Rough figures, taken from calculations and perturbed at random.

For the segregation energy per defect for the O-segregated Σ3(112) Mo GB (3-fold cell, interstitial site 2), the approximate LDA (Quantum ESPRESSO, on a learned potential's structure, mesh ang: 32) value is about -1.8 eV.
For the S-doped W Σ5(310) GB (tight-site substitution), we find the approximate r2SCAN segregation energy per defect to be about -3.45 eV.
For a Σ9(221) grain boundary in Mo with its roomy atom taken out, approximate HSE06 (Ansatz, on a learned potential's structure, mesh ang: 24) gives the segregation energy per defect as about -0.3 eV.
As for the O-decorated Σ19(116) Cu grain boundary (boundary model 2, interstitial site 1), the segregation energy per defect with approximate r2SCAN (Ansatz, relaxing) comes out at about -1.1 eV.
Applied to a Σ5(210) grain boundary in Rh with S in hole 1 and Si for its tight atom, approximate r2SCAN (Ansatz, on a learned potential's structure, coarse mesh) gives the segregation energy per defect as about -0.8 eV.
If you need the segregation energy per defect for the N-doped Mo Σ13(510) GB (interstitial site 1), approximate r2SCAN gives -1.79 eV.
When the Ru (10-12) grain boundary (structure 2) with interstitial C at site 3 and substitutional C at the loose site is treated with approximate r2SCAN (Ansatz, on a learned potential's structure, mesh ang: 45), the segregation energy per defect is -0.13 eV.
For the Mo Σ13(510) GB with two O interstitials (sites 1 and 2), approximate LDA (VASP, on a learned potential's structure) gives the segregation energy per defect as about -2.2 eV.
The table lists the approximate r2SCAN (Ansatz, on a learned potential's structure, mesh ang: 24, spin orbit: True) segregation energy per defect for a Σ9(114) grain boundary in W, second form, with Cl in hole 2 and Cl for its roomy atom as about -2.79 eV.
In approximate r2SCAN (Ansatz, on a learned potential's structure, mesh ang: 32), the segregation energy per defect associated with a Σ5(310) GB in Mo with interstitial C at site 1 is about -2.52 eV.
